Estimates for ideal, clean interfaces

We ran estimated r²SCAN+rVV10 on Li₂S(110) covered by Sr₂NI(0001) and found that its work of separation is 0.2 J m⁻².

We ran estimated r²SCAN+rVV10 on GdScO₃(100) covered by BiAlO₃(11-20) and found that its work of separation is 2.96 J m⁻².

We ran estimated r²SCAN+rVV10 on Ga₂Te₅(101) covered by Ta₂GaC(0001) (remark: this method failed a lab check: work of separation) and found that its work of separation is 3.02 J m⁻².

We ran estimated r²SCAN+rVV10 on P2/c GdTaO4(001) on I-4 ZnGa2Te4(100) and found that its work of separation is 0.29 J m⁻².

When VB(010) covered by PtSb(10-11) is calculated with estimated r²SCAN+rVV10, the work of separation is 3.9 J m⁻².

We ran estimated r²SCAN+rVV10 on RbLaSe₂(0001) covered by TaS₂(0001) (remark: this method failed a lab check: work of separation) and found that its work of separation is 0.4 J m⁻².

We ran estimated r²SCAN+rVV10 on NbRuSb(100) covered by TbTe(100) (remark: this method failed a lab check: work of separation) and found that its work of separation is 1.69 J m⁻².

We ran estimated r²SCAN+rVV10 on Pnma LaYO3(100) on C2/m BaBiO3(111) and found that its work of separation is 1.61 J m⁻².